crystal & space group & functional & onset of direct absorption at 1 per μm [eV] \\
\hline
Mg$_8$Cd$_3$BeS$_{12}$ & P1, No. 1 & ML-r²SCAN+rVV10 shifted to the HSE06 gap & 3.82 \\
La2UC2Te2 & C2/m & ML-r²SCAN+rVV10 shifted to the HSE06 gap & 1.10 \\
FePu$_2$F$_{11}$ & Ibam, No. 72 & ML-r²SCAN+U shifted to the HSE06 gap & 3.53 \\
O$_{12}$H$_{24}$Br$_2$N$_6$S$_3$Zn & P-1, No. 2 & ML-r²SCAN+rVV10 shifted to the HSE06 gap & 6.23 \\
BaSc$_2$(As$_2$O$_7$)$_2$ & P-1, No. 2 & ML-r²SCAN shifted to the HSE06 gap & 6.42 \\
Ca$_3$Fe$_2$O$_9$ & P4$_2$/mcm, No. 132 & ML-r²SCAN+U+rVV10 shifted to the HSE06 gap & 1.79 \\
Cs$_2$BaTa$_2$O$_7$ & I4/mmm, No. 139 & ML-r²SCAN shifted to the HSE06 gap & 4.58 \\
K$_3$AsS$_4$ & Pnma, No. 62 & ML-r²SCAN+rVV10 shifted to the HSE06 gap & 3.55 \\